Machine-learning estimates for known or invented materials:

According to ML-r²SCAN, GaTi₄SbO₁₂ (Fdd2) has an electronic permittivity of 5.59.

At the ML-r²SCAN level, amorphous SiO₂/HfO₂ with a mixed-oxide dipole layer (50% Ca, 50% Ce) (remark: a learned potential made the glass; this method failed a lab check; the HfO2 is largely crystalline) shows a threshold shift of -0.632 V.

At the ML model of the study of adsorption in HSE06 (starting from r²SCAN's structures) level, the (110) surface of Hf6FeCu4Si2 (I4/mmm) shows an adsorption energy of H by HSE06 of -1.16 eV.

According to ML-r²SCAN, Mg₈Sc₆AgPd₆Au₇ (P4) has a plasma frequency of 5.19 eV.

At the ML-r²SCAN+U level, BaCuO₂ (Cmcm) shows a formation energy of -1.89 eV/atom.

At the ML-r²SCAN+rVV10 with HSE06 band edges level, a rhombohedral Bi₂Te₃ (0001)/orthorhombic Y₃TaO₇ (010) stack shows a valence offset (film less substrate) of 1.60 eV.

At the ML-r²SCAN level, amorphous In88Y12 oxide (remark: a learned potential made the glass) shows a static dielectric constant of 16.4.

At the ML-HSE06 level, Ce2SbS5Br (P21/c) shows an estimated band gap of 2.79 eV.